Values estimated by a neural network for possibly hypothetical materials (not first-principles results):

an ML model of the study of a defect (r2SCAN, against HSE06's band edges) predicts that interstitial N in barium molybdate in I41/a, no. 88 (remark: further charges may be stable) has a defect formation enthalpy at mid-gap EF under the growth conditions most favourable to the defect of 4.59 eV.

ML-r2SCAN meta-GGA gives Ti2Ga on 4H-SiC(000-1) a specific interface energy γi of 1.17 J/m².

ML-r2SCAN+rVV10 predicts that a neutral Se-site vacancy in MgCa3Se4 in R-3m, no. 166 (Se-rich) has a formation energy of 4.99 eV.

ML-r2SCAN meta-GGA gives Y15Er3Al2Ga3Rh6 in I4/mcm an intraband plasma frequency of 1.56 eV.